These calculated values have been blurred a little, so none is exact.

We consider the heterojunction formed by Si₀.₇₅Ge₀.₂₅ on (110)-oriented Si (remark: the alloy is an ordered stand-in), for which the approximate DFT-HSE06 conduction band offset (Si0.75Ge0.25 less Si) is -0.10 eV.
For a system consisting of an O vacancy defect in sinoite (disilicon dinitride oxide), the approximate DFT-HSE06 transition level above valence band (+2/0) is about 1.7 eV.
This section concerns substitutional Bi on the As site at the In₀.₂₅Ga₀.₇₅As/GaAs(001) interface (impurity sheet density 0.78×10¹⁴ cm⁻²), whose segregation energy (from the interior of In0.25Ga0.75As) in approximate DFT-r2SCAN is -0.03 eV.
The electron barrier from the lower sheet into the upper that approximate r2SCAN+rVV10 with HSE06 band edges assigns to a GeS/SnSb₂Te₄ heterobilayer is about 1.45 eV.
The approximate DFT-HSE06 value of the binding energy (positive if they attract) (Fermi level at the conduction band's bottom) for the Sc-S pair (Sc_Hf–S_O) in m-hafnium oxide (remark: a level of S_O–Sc_Hf may be missing) is 0.39 eV.
Estimated valence offset (film less substrate) for the SiC(110) (F4̄3m)/cubic CaS(100) interface (approximate r2SCAN+rVV10 with HSE06 band edges): 0.2 eV.
